ML estimates for materials that may not exist (not first-principles results):

ML-DFT (r2SCAN) gives gold niobium telluride (AuNb4Te8) [R-3m, No. 166] a plasma frequency of 2.06 eV.

ML-DFT (r2SCAN) predicts that the La-Rh-Sn compound La2RhSn8 [P4/mmm, No. 123] has a plasma frequency of 3.82 eV.

ML-DFT (r2SCAN) predicts that yttrium selenide (Y3Se4) [C2/m, No. 12] has a plasma frequency of 3.06 eV.

ML-DFT (r2SCAN) predicts that the Nb-V-W-Mo compound Nb2VW2Mo4 [C2/m, No. 12] has a plasma frequency of 6.47 eV.

ML-DFT (r2SCAN) gives vanadium ruthenium oxide (V3RuO7) [Cmcm, No. 63] a plasma frequency of 1.06 eV.

ML-DFT (r2SCAN) gives the Li-Sc-Zn-Rh compound LiSc5Zn3Rh [P4mm, No. 99] a plasma frequency of 3.20 eV.

ML-DFT (r2SCAN) gives Y3Zr4NbZnN7 [C2/m, No. 12] a plasma frequency of 2.95 eV.

ML-DFT (r2SCAN) predicts that the Ca-Ga-Ag-Ru compound Ca5Ga10Ag2Ru2 [P3m1, No. 156] has a plasma frequency of 2.91 eV.

ML-DFT (r2SCAN) gives copper gallium sulfide (Cu2GaS3) [Imm2, No. 44] a plasma frequency of 2.95 eV.

ML-DFT (r2SCAN) gives the Sr-La-Sn-Hg compound SrLaSn2Hg2 [Imm2, No. 44] a plasma frequency of 2.72 eV.

ML-DFT (r2SCAN) gives lanthanum iron indium boride (LaFe2In2B) [P4/mmm, No. 123] a plasma frequency of 1.92 eV.

ML-DFT (r2SCAN) gives the W-Mo-Bi compound W15Mo16Bi [F-43m, No. 216] a plasma frequency of 4.46 eV.

ML-DFT (r2SCAN) gives SrCu4SeP2 [P4/mmm] a plasma frequency of 3.58 eV.

ML-DFT (r2SCAN) predicts that MnCoAgPdSe8 [P1, No. 1] has a plasma frequency of 1.91 eV.

ML-r2SCAN, from the Fermi surface predicts that hafnium niobium arsenide (HfNbAs2) [Pbcm, No. 57] has a mean plasma frequency of 2.87 eV.

ML-DFT (r2SCAN) predicts that the La-Zn compound La8Zn [I4/mmm, No. 139] has a plasma frequency of 3.32 eV.

ML-DFT (r2SCAN) predicts that LaRb2Ge2 [I4/mmm] has a plasma frequency of 1.94 eV.

an ML model of the bands' velocities (r2SCAN, with PBEsol's spin-orbit correction) gives the Ir-Ga compound IrGa [P2_13, No. 198] a plasma energy in r2SCAN of 1.44 eV.

ML-DFT (r2SCAN) predicts that magnesium nickel silicide (Mg2NiSi3) [C2/m, No. 12] has a plasma frequency of 4.33 eV.

ML-DFT (r2SCAN) gives Zr3Ga3Ni4Ag6Au8 [R-3m, No. 166] a plasma frequency of 3.74 eV.

ML-DFT (r2SCAN) gives Sr6La42FeGe16Pd7 [P1, No. 1] a plasma frequency of 1.01 eV.

ML-DFT (r2SCAN) gives the In-Zn compound In5Zn [Cm, No. 8] a plasma frequency of 8.60 eV.

ML-DFT (r2SCAN) gives the Pt-Zn-Tl compound Pt2Zn3Tl3 [Pm, No. 6] a plasma frequency of 4.91 eV.

ML-DFT (r2SCAN) gives the Th-Sc compound ThSc2 [Fd-3m, No. 227] a plasma frequency of 3.14 eV.